These calculated values have been blurred a little, so none is exact.

The approximate DFT-r2SCAN value of the vacancy formation energy (Evf) for vacancy-mediated Ag diffusion on the Nb sublattice in bcc Nb is 2.6 eV.
Next is vacancy-mediated Ga diffusion on the Mo sublattice in bcc Mo, where approximate DFT-r2SCAN puts the vacancy formation energy (Evf) at 2.75 eV.
In the case of Cu migration by the vacancy mechanism in Al (Fm-3m, fcc, on Al's site, paired with a vacancy of Al), the vacancy formation energy (Evf) from approximate DFT-r2SCAN is about 0.27 eV.
The vacancy formation energy (Evf) that approximate DFT-r2SCAN assigns to vacancy-mediated Mn diffusion on the Cu sublattice in fcc Cu is about 1.43 eV.
Approximate DFT-r2SCAN puts the vacancy formation energy (Evf) for Cu migration by the vacancy mechanism in Ni (Fm-3m, fcc, on Ni's site, paired with a vacancy of Ni) at about 1.24 eV.
Approximate DFT-r2SCAN vacancy formation energy (Evf) for vacancy-mediated Cr diffusion on the Ir sublattice in fcc Ir: 1.54 eV.
[approximate DFT-r2SCAN] The vacancy formation energy (Evf) for Ta migration by the vacancy mechanism in Al (Fm-3m, fcc, on Al's site, paired with a vacancy of Al) is 0.62 eV.
The approximate DFT-r2SCAN value of the vacancy formation energy (Evf) for vacancy-mediated Ge diffusion on the Ta sublattice in bcc Ta is 2.97 eV.
The predicted vacancy formation energy (Evf) for vacancy-mediated Ni diffusion on the Pt sublattice in fcc Pt, using approximate DFT-r2SCAN, is about 0.24 eV.
Approximate DFT-r2SCAN | vacancy-mediated In diffusion on the Rh sublattice in fcc Rh | vacancy formation energy (Evf) | 1.82 eV
Evaluating the vacancy formation energy (Evf) for Ti migration by the vacancy mechanism in Nb (Im-3m, bcc, on Nb's site, paired with a vacancy of Nb) with approximate DFT-r2SCAN gives about 3.25 eV.
Result for vacancy-mediated Mo diffusion on the Ir sublattice in fcc Ir, approximate DFT-r2SCAN level, vacancy formation energy (Evf): 1.29 eV.
What does approximate DFT-r2SCAN give for the vacancy formation energy (Evf) of vacancy-mediated Ru diffusion on the Al sublattice in fcc Al? 1.1 eV.
In the case of vanadium migration by the vacancy mechanism in Ti (P63/mmc, hcp, on Ti's site, paired with a vacancy of Ti) (remark: The search reached its limit of time before it had tried every likely hop, so a lower path is likelier than usual), the vacancy formation energy (Evf) from approximate DFT-r2SCAN is 2.39 eV.
Question: For In migration by the vacancy mechanism in Ti (P63/mmc, hcp, on Ti's site, paired with a vacancy of Ti), what is the vacancy formation energy (Evf) in approximate DFT-r2SCAN? Answer: about 2.1 eV.
The approximate DFT-r2SCAN data give the vacancy formation energy (Evf) for In migration by the vacancy mechanism in Al (Fm-3m, fcc, on Al's site, paired with a vacancy of Al) as about 0.82 eV.
We consider Zr migration by the vacancy mechanism in Pt (Fm-3m, fcc, on Pt's site, paired with a vacancy of Pt), for which the approximate DFT-r2SCAN vacancy formation energy (Evf) is 0.71 eV.
For vacancy-mediated Re diffusion on the Pt sublattice in fcc Pt, approximate DFT-r2SCAN gives the vacancy formation energy (Evf) as about 0.52 eV.
